Estimates, from a fitted model

Columns: ML-estimated shear modulus G [GPa]; ML-estimated bulk modulus B [GPa]; ML-estimated θ_D [kelvins]; ML-estimated thermal conductivity [W m⁻¹ K⁻¹]; ML-estimated melting temperature T_m [K]
Sn0.81Ge0.19Se, 16.8, 34.4, 190, 0.82, 895
Al8Mn4Eu, 70, 92, 460, 12.6, 1505
ZnP4In4S, 32.3, 68, 290, 8.2, 1364
AlCoPd, 62, 168, 350, 25.6, 1430
LaAl0.2Ni4.8 [No. 191], 61, 138, 370, 29.1, 1628
EuCa2Fe6As6 [No. 139], 31.2, 59, 250, 2.21, 1422
Al0.5Fe0.5N, 81, 182, 630, 34.6, 2000
K2SrAl, 3.21, 8.2, 130, 18.5, 613
InK, 8.0, 17.2, 160, 1.28, 790
Co16Se7, 38.6, 99, 300, 2.66, 1202
Ge0.58Ti3Si0.42C2, 133, 173, 730, 31.7, 2454
Ga2BeO4, 107, 210, 670, 13.2, 1906
Ca3SiSeO8, 40.8, 89, 460, 1.68, 1681
Al0.97Sb0.03, 29.6, 76, 420, 116, 906
Gd2W3O12, 33.8, 73, 290, 2.34, 1508
Sn4Cu3, 32.4, 79, 260, 45.4, 707